Provenance: each value below was estimated by a machine-learned model emulating the named method, and none was calculated or measured. Some random noise has been added.

The value we adopt for the surrogate HSE06 E_bind for neutral defects (> 0 is attractive) of Sr on La's site next to interstitial N in hexagonal La2O3 (P-3m1) is 1.0 eV.
The surrogate HSE06 functional places the binding energy E_b for neutral pair from neutral constituents (energy released on pairing) for the complex formed by a S-on-As substitution and a Si-on-Al substitution (S_As–Si_Al) in B3 aluminum arsenide at -0.4 eV.
In the surrogate HSE06 description of the O_i-Hf_i complex in bixbyite In2O3 (#206), the association energy for neutral pair from neutral constituents (isolated defects minus complex) is 3.9 eV.
With exchange and correlation described by surrogate HSE06, the binding energy (positive if they attract) (between neutral defects) for As at the O position paired with Ag at the Hf position in o-hafnium dioxide (Pca21, #29) is about 3.41 eV.
Surrogate HSE06 puts the E_bind for neutral defects (isolated defects minus complex) for the cobalt–germanium complex (Co_Ti–Ge_Ti) in anatase TiO2 at 0.14 eV.
